Q: What does ML-r2SCAN with HSE06 band edges give for Zr5Ge3 on InAs(110) (remark: this method failed a lab check)?
A: The electron barrier height is -0.45 eV.

Q: What does ML-r2SCAN with HSE06 band edges give for MgIr<sub>2</sub> on a diamond(110) substrate (remark: this method failed a lab check)?
A: The electron barrier height is 4.20 eV.

Q: What does ML-r2SCAN with HSE06 band edges give for PdH on AlN(000-1) (remark: this method failed a lab check)?
A: The electron barrier height is 2.50 eV.

Q: What does ML-r2SCAN with HSE06 band edges give for NiAs2 on Si(001), with segregated Pt (remark: this method failed a lab check)?
A: The electron barrier height is 0.65 eV.

Task: estimate the ML-r2SCAN with HSE06 band edges result for Ni<sub>3</sub>Sb on a diamond(001) substrate (remark: this method failed a lab check).
Answer: electron barrier height 4.41 eV

Task: estimate the ML-r2SCAN with HSE06 band edges result for ZrPd<sub>3</sub> on a c-BN(110) substrate (remark: this method failed a lab check).
Answer: electron barrier height 2.80 eV

Q: What does ML-r2SCAN with HSE06 band edges give for Ca on a ZnO(0001) substrate (remark: this method failed a lab check)?
A: The electron barrier height is -0.03 eV.

Q: What does ML-r2SCAN with HSE06 band edges give for Ni<sub>2</sub>Si on a H-terminated diamond(001) substrate (remark: this method failed a lab check)?
A: The electron barrier height is 4.91 eV.

Q: What does ML-r2SCAN with HSE06 band edges give for Re<sub>3</sub>B on a GaAs(110) substrate (remark: this method failed a lab check)?
A: The electron barrier height is 0.41 eV.

Q: What does ML-r2SCAN with HSE06 band edges give for TiAl<sub>2</sub> on a ZnO(0001) substrate (remark: this method failed a lab check)?
A: The electron barrier height is -0.80 eV.

Q: What does ML-r2SCAN with HSE06 band edges give for Ti2Ga on Si(111) (remark: this method failed a lab check)?
A: The electron barrier height is 0.32 eV.

Q: What does ML-r2SCAN with HSE06 band edges give for ZrH on a SiGe(001) substrate (remark: this method failed a lab check)?
A: The electron barrier height is 0.48 eV.

Task: estimate the ML-r2SCAN with HSE06 band edges result for Zr<sub>3</sub>Ir on a β-Ga<sub>2</sub>O<sub>3</sub>(100) substrate (remark: this method failed a lab check).
Answer: electron barrier height 0.11 eV

Q: What does ML-r2SCAN with HSE06 band edges give for PtAl<sub>2</sub> on a ZnS(001) substrate (remark: this method failed a lab check)?
A: The electron barrier height is 1.26 eV.

Q: What does ML-r2SCAN with HSE06 band edges give for LuB<sub>2</sub> on a 3C-SiC(001) substrate (remark: this method failed a lab check)?
A: The electron barrier height is 0.46 eV.

Task: estimate the ML-r2SCAN with HSE06 band edges result for EuSi<sub>2</sub> on a Si(111) substrate, with segregated Y (remark: this method failed a lab check).
Answer: electron barrier height 0.39 eV